A machine-learned model estimated all of the following values to approximate the stated functional; they are not calculations or measurements. Some random noise has been added.

In the estimated HSE06 description of a defect pair in germanium with substitutional Sn on the Ge site next to an extra Ti atom between lattice sites, the pair dissociation energy (energy needed to split the neutral pair into isolated neutral defects) is 0.2 eV.
The estimated r2SCAN data give the interfacial work of separation for Au(001) on bixbyite-type In2O3(110) with H impurities at 1.1e15 cm⁻² where the two meet (remark: not checked against measurements) as 0.27 J/m².
System: the Co interstitial next to the Mn-on-Si substitution in SiGe, ordered as zinc blende (the real alloy is random); functional: estimated HSE06; binding energy (drop in energy from two distant neutral defects to one neutral pair): 1.8 eV.
Based on estimated HSE06, the pair binding energy (neutral charge states, negative if unbound) for one Br atom in place of a host N atom next to an interstitial Co atom in cubic BN is estimated at 0.4 eV.
Within the estimated r2SCAN approximation, the segregation energy per dopant atom for interstitial Ti at the interface of SiGe(001) with an overlayer of Ni2Si (remark: an idealized interface) takes the value -2.3 eV.
In the case of a single Fe interstitial bound to a single As2V defect in Ge, the incremental binding energy (separate cluster and interstitial minus the combined complex, all neutral) from estimated HSE06 is 3.3 eV.
The estimated r2SCAN prediction for the segregation energy of P on the Si sublattice in the interfacial region of Sn/Si(111) (remark: an idealized interface) is -1.0 eV.
We report the estimated HSE06 complex binding energy (sum of the two neutral formation energies minus that of the neutral pair) for the 1NN complex of interstitial N with a single Co atom replacing Al in θ-Al2O3 as 1.9 eV.
The segregation energy (negative when the best interface site is more stable than a site inside the semiconductor) that estimated r2SCAN assigns to B substituting for Ge in the interfacial region of VNi3/Ge(110) (remark: an idealized interface) is -0.5 eV.
At the estimated HSE06 level, the neutral complex binding energy for one C atom in an interstitial position and Ru at an interstitial site side by side in Si (Fd-3m) is 1.1 eV.
Estimated r2SCAN+rVV10 | the Cu(111)/MnP-type NiGe(210) boundary decorated with Zr at 0.37 monolayer coverage (remark: this method has passed no lab check, and failed one on pairs that react) | relaxed interfacial work of separation | 2.57 J/m2
Within estimated HSE06, the neutral complex binding energy for N at an interstitial site next to an interstitial Au atom in AlN comes to 1.0 eV.
The separation energy per unit area (after relaxation, impurity kept on the side that minimizes the energy) for Al(111) on MoSi2(101) (molybdenum disilicide structure) with 2.5 atoms of N per square nanometre trapped beneath the film (remark: not checked against measurements), according to estimated r2SCAN, is about 1.74 J/m2.
Modelling the Nb-on-Ga substitution as a nearest neighbour of an interstitial Mo atom in InGaAs2 with estimated HSE06, one finds that the neutral-pair binding energy (positive when the pair is more stable than its separate neutral parts) is 1.86 eV.
Estimated r2SCAN+rVV10 predicts the relaxed interfacial work of separation for Ru(0001) on TiO2(110) (rutile structure) with Zr impurities at 5.2e14 cm⁻² trapped beneath the film (remark: this method failed a lab check: a work of adhesion's change between two substrates) to be about 3.05 J/m2.
